These calculated values have been blurred a little, so none is exact

At the approximate HSE06 level, La at the Zr position adjacent to Sr at the Zr position (LaZr–SrZr) in monoclinic zirconium(IV) oxide in P2$_1$/c, No. 14 (remark: the host may rearrange around La_Zr–Sr_Zr(0); the host may rearrange around Sr_Zr(0)) shows a binding energy E$_b$ (positive means attraction) for $\mathrm{La_{Zr}}^{×}$ + $\mathrm{Sr_{Zr}}^{×}$ ⇌ ($\mathrm{La_{Zr}}$-$\mathrm{Sr_{Zr}}$)$^{×}$ of 0.94 eV.
According to approximate r2SCAN, interstitial C diffusion in aluminum(III) oxide (Al$_2$O$_3$) in C2/m, No. 12 (θ-phase, q=-2) has a migration barrier along [0 1 0] of 1.57 eV.
At the approximate HSE06 level, In at the Hf position adjacent to Nb at the Hf position (InHf–NbHf) in monoclinic hafnium(IV) oxide shows a charge-state transition level (−/2−) referenced to the VBM of 4.64 eV.
According to approximate HSE06, Ga on Si's site next to Si on C's site in 4H-SiC in P63mc (remark: Ga_Si–Si_C(+1) can rearrange into a lower defect; Ga_Si–Si_C can rearrange into a lower defect) has a charge-state transition level (+/0) referenced to the VBM of 0.72 eV.
According to approximate HSE06, C at the S position adjacent to N at the S position (CS–NS) in 2H-tungsten(IV) sulfide (remark: C_S–N_S(-2) has its parts in two layers) has a charge-state transition level (−/2−) referenced to the VBM of 1.07 eV.
At the approximate HSE06 level, Al at the Ga position adjacent to B at the Ga position (AlGa–BGa) in wurtzite gallium mononitride in P6$_3$mc, No. 186 shows a charge-state transition level (+/0) referenced to the VBM of -0.32 eV.
According to approximate HSE06, Al on Hf's site in HfZrO4 in Pc (an ordered alloy) (remark: the host may rearrange around Al_Hf(+1)) has a charge-state transition level (+/0) under the CBM of 4.92 eV.
According to approximate HSE06, Te on Si's site next to interstitial Cl in diamond cubic Si in Fd-3m has a binding energy E$_b$ (positive means attraction) for Fermi level at the conduction band minimum of 1.64 eV.
At the approximate HSE06 level, Ca at the Al position adjacent to a N vacancy defect (CaAl–VN) in wurtzite aluminium nitride shows a binding energy E$_b$ (positive means attraction) for Fermi level at the conduction band minimum of 0.62 eV.
At the approximate HSE06 level, Al on Y's site next to Zr on Y's site in cubic Y2O3 in Ia-3 shows a charge-state transition level (2+/+) referenced to the VBM of 0.02 eV.
At the approximate HSE06 level, F at the O position adjacent to N at the O position (FO–NO) in rhombohedral perovskite lanthanum aluminium oxide (remark: the host may rearrange around F_O–N_O(+2)) shows a charge-state transition level (2+/+) referenced to the VBM of 1.24 eV.
At the approximate HSE06 level, C at the O position adjacent to Mg at the Si position (CO–MgSi) in α-quartz silicon(IV) oxide (remark: the host may rearrange around Mg_Si(0)) shows a binding energy E$_b$ (positive means attraction) for neutral pair from neutral constituents of 5.1 eV.
According to approximate HSE06, Be at the Ga position adjacent to F at the O position (BeGa–FO) in monoclinic gallium sesquioxide has a charge-state transition level (+/0) referenced to the VBM of 0.73 eV.
At the approximate HSE06 level, substitutional B adjacent to interstitial H ($\mathrm{B_{C}}$–$\mathrm{H_{i}}$) in cubic diamond (carbon) shows a binding energy E$_b$ (positive means attraction) for neutral pair from neutral constituents of 4.48 eV.
According to approximate HSE06, Ag at the Zn position adjacent to In at the Zn position (AgZn–InZn) in wurtzite zinc monoxide in P6$_3$mc, No. 186 has a binding energy E$_b$ (positive means attraction) for $\mathrm{Ag_{Zn}}^{×}$ + $\mathrm{In_{Zn}}^{•}$ ⇌ ($\mathrm{Ag_{Zn}}$-$\mathrm{In_{Zn}}$)$^{•}$ of 0.14 eV.
At the approximate r2SCAN level, interstitial Cu diffusion in titanium(IV) oxide (TiO$_2$) in P4$_2$/mnm, No. 136 (rutile, q=+2, unpaired electrons: 1) shows a migration barrier along [0 0 1] of 0.05 eV.
At the approximate r2SCAN level, interstitial In diffusion in cadmium(II) telluride (CdTe) in F$\bar{4}$3m, No. 216 (zinc-blende, q=+3) (remark: In r2SCAN a form with the displaced host atom further from the guest, or the host further rearranged, lies up to 0.6 eV below the lowest compact form) shows a 3D migration barrier of 1.03 eV.
At the approximate HSE06 level, an oxygen divacancy (VO–VO) in zircon-type ZrSiO$_4$ shows a binding energy E$_b$ (positive means attraction) for $\mathrm{Vac_{O}}^{×}$ + $\mathrm{Vac_{O}}^{•}$ ⇌ ($\mathrm{Vac_{O}}$-$\mathrm{Vac_{O}}$)$^{•}$ of 1.7 eV.
According to approximate HSE06, Al at the Ga position adjacent to a Zn vacancy defect (AlGa–VZn) in indium gallium zinc oxide (InGaZnO$_4$) in P2/m, No. 10 (ordered alloy) (remark: the host may rearrange around Al_Ga–v_Zn(0); Al_Ga–v_Zn can rearrange into a lower defect; the host may rearrange around v_Zn(0)) has a binding energy E$_b$ (positive means attraction) for neutral pair from neutral constituents of 0.19 eV.
According to approximate HSE06, interstitial F adjacent to interstitial H ($\mathrm{F_{i}}$–$\mathrm{H_{i}}$) in c-diindium trioxide (remark: F_i can rearrange into a lower defect) has a binding energy E$_b$ (positive means attraction) for neutral pair from neutral constituents of 2.82 eV.
At the approximate HSE06 level, $\mathrm{Vac_{O}}$-mediated $\mathrm{F_{O}}$ diffusion in lithium metatantalate (LiTaO$_3$) in R3c, No. 161 (rhombohedral, q=+3) (remark: The guest and the vacancy have formal charges of one sign, so they may repel, and be kept together only by the definition) shows a 3D migration barrier of 0.51 eV.
According to approximate HSE06, $\mathrm{Vac_{Ge}}$-mediated $\mathrm{Si_{Ge}}$ diffusion in germanium(IV) oxide (GeO$_2$) in P4$_2$/mnm, No. 136 (rutile, q=-4) has a migration barrier along [0 0 1] of 2.73 eV.
At the approximate HSE06 level, Al at the Si position (AlSi) in zircon-type hafnium(IV) silicate shows a charge-state transition level (0/−) under the CBM of 6.73 eV.
At the approximate HSE06 level, interstitial Ge diffusion in moly disulfide (MoS$_2$) in P6$_3$/mmc, No. 194 (bulk 2H, q=0) (remark: r2SCAN's barrier changed by -0.16 eV from the smaller supercell to the larger, so it may not be converged in the cell's size) shows an E$_{mig}$ within the (0 0 1) plane of 0.5 eV.
According to approximate r2SCAN, N migration by the interstitial mechanism in La2O3 in P-3m1 (hexagonal, charge -3) has an E$_{mig}$ within the (0 0 1) plane of 0.58 eV.
According to approximate r2SCAN, interstitial Au diffusion in trisilicon tetranitride (Si$_3$N$_4$) in P6$_3$/m, No. 176 (β-phase, q=+1) has a migration barrier along [0 0 1] of 0.11 eV.
At the approximate HSE06 level, Al on Sc's site next to a vacancy of O in cubic Sc2O3 in Ia-3 shows a charge-state transition level (0/−) referenced to the VBM of 5.52 eV.
According to approximate HSE06, Be at the Ga position adjacent to Si at the As position (BeGa–SiAs) in ZB gallium monoarsenide has a charge-state transition level (0/−) referenced to the VBM of 0.14 eV.